# Approximate values from a learned model (not calculations)

Within ML-r2SCAN+U and HSE06, SrAcBaNbO6 (Pc) is found to have a static dielectric constant of 30.

CaAl2Cu3Si (P6mm) was studied in ML-DFT (r2SCAN), where its plasma frequency equals 4.7 eV.

Ta6VW (Cmmm) was studied in ML-DFT (r2SCAN), where its predicted band gap equals 0.0 eV.

SiSn2O4 (P42/mbc) was studied in ML-DFT (r2SCAN) (remark: without LO-TO splitting), where its highest zone-center phonon frequency equals 830 cm⁻¹.

Within ML-r2SCAN+rVV10 with HSE06 band edges, the BaB2Se6(001) [Cmce]/Cu2CdGeSe4(001) [I-42m] heterointerface is found to have a valence offset (film less substrate) of -1.2 eV.

Within ML-r2SCAN+U, K2InTiCl6 (P-1) is found to have a hole mass of 3 m_e.

an ordered Ge0.5Si0.5(0001) slab (R-3m) was studied in ML-RPBE, where its adsorption energy of N by RPBE equals 0.4 eV.

Within ML-r2SCAN+rVV10, the (11-1) surface of SrGdIn5Te4S6 (P1) is found to have an ionization potential of 5.8 eV.

Sr2PtSb (Fm-3m) was studied in ML-DD-r2SCANH with spin-orbit coupling, where its predicted band gap equals 0.5 eV.

Within ML-DFT (r2SCAN), Sr and Sb on each other's sites in Sr2GaSbO6 (C2/m) (charge: 0) is found to have an energy to exchange two nearby atoms of 5.8 eV.

Within ML-r2SCAN, without spin-orbit coupling, over all directions, ZnGeSe2 (P3m1) is found to have a mean electron effective mass of 0.3 electron masses.

Within ML-r2SCAN+rVV10, a Cs2RbPTe3(110) slab (C2/c) is found to have an ionization potential of 4.0 eV.

Sc29Se71 glass was studied in ML-r2SCAN with HSE06's shift (remark: a learned potential made the glass; this method failed a lab check), where its predicted Tauc gap equals 1.9 eV.

Within ML-r2SCAN+rVV10, the LaMg(110) [Pm-3m]/TiIr3(111) [Pm-3m] interface (remark: this method failed a lab check) is found to have a work of separation of 3.6 J/m².

Within an ML model of a dielectric-dependent hybrid + spin-orbit coupling, a Ba0.5Ca0.5TiO3/PbZr0.25Ti0.75O3 heterostructure, (001) orientation, at the in-plane lattice constant of GdLuO3 (remark: this method failed a lab check) is found to have a hole barrier from the first layer into the second of -0.7 eV.

a NbWGeC(0001) slab (P6_3mc) was studied in ML-DFT (r2SCAN), where its surface energy equals 2.0 J/m².